Crystal	Symmetry	Case	Functional	Valence band maximum below the vacuum level [eV]
AgPtO(AsO₄)	C2/c	(010) face, from the bulk band edges	ML-DFT (r2SCAN)	6.29
AgZnFeTe3	Cm	(010) surface, from the bulk band edges	ML-r2SCAN+rVV10	5.14
BiClF₂(113̄)	P2₁/m	from the bulk band edges	ML-r2SCAN+rVV10	7.86
Pb4ZrTiO12	P21/c	(10-1) surface, from the bulk band edges	ML-r2SCAN+rVV10	7.43
CuSnAsSe₃(010)	P2₁/m	from the bulk band edges	ML-hybrid DFT (HSE06)	4.88
K₂YNpTe₄(001)	P2/m	from the bulk band edges	ML-r2SCAN+rVV10	1.93
Ba₂Sc₄Al₃SbTe₁₄(001)	P2/m	from the bulk band edges	ML-hybrid DFT (HSE06)	5.00
HgBe₇Te₈(101̄1)	R3m	from the bulk band edges	ML-DFT (r2SCAN)	5.09
iron(II) pyrophosphate (Fe₂P₂O₇)	C2/m	(001) face, from the bulk band edges	ML-r2SCAN+U	6.08
MgTaF₇(001)	P2₁/m	from the bulk band edges	ML-DFT (r2SCAN)	11.04
K2NaVO4	Fddd	(010) surface, from the bulk band edges	ML-hybrid DFT (HSE06)	6.76
thallous iodate (TlIO₃)	R3m	(112̄0) face, from the bulk band edges	ML-DFT (r2SCAN)	6.20